Predictions of a model fitted to DFT for materials that may not exist (not simulated directly):

ML-r2SCAN+rVV10 shifted to the HSE06 gap gives SrLaAuS$_3$ [P2$_1$/m] a theoretical maximum power conversion efficiency of a 0.5 μm thick solar cell from direct absorption of 21.1 %.
ML-r2SCAN+rVV10 shifted to the HSE06 gap gives C$_8$H$_4$BrN$_2$OTl [P2$_1$/c] a theoretical maximum power conversion efficiency of a 0.5 μm thick solar cell from direct absorption of 2.2 %.
ML-r2SCAN shifted to the HSE06 gap predicts that Ba₂RaY₂Si₃O₁₂ [No. 2] has a theoretical maximum power conversion efficiency of a 0.5 μm thick solar cell from direct absorption of 0.0 %.
ML-r2SCAN shifted to the HSE06 gap gives BaRhHfO$_6$ [P312] a theoretical maximum power conversion efficiency of a 0.5 μm thick solar cell from direct absorption of 28.5 %.
ML-r2SCAN+rVV10 shifted to the HSE06 gap gives CrO3 [Amm2] a theoretical maximum power conversion efficiency of a 0.5 μm thick solar cell from direct absorption of 1.8 %.
ML-r2SCAN shifted to the HSE06 gap predicts that CaZn$_3$PtF$_{12}$ [R$\bar{3}$m] has a theoretical maximum power conversion efficiency of a 0.5 μm thick solar cell from direct absorption of 0.0 %.
ML-r2SCAN+rVV10 shifted to the HSE06 gap predicts that S6H12Te [Pc] has a theoretical maximum power conversion efficiency of a 0.5 μm thick solar cell from direct absorption of 0.1 %.
ML-r2SCAN shifted to the HSE06 gap gives LiAgCeS$_3$ [P1] a theoretical maximum power conversion efficiency of a 0.5 μm thick solar cell from direct absorption of 26.0 %.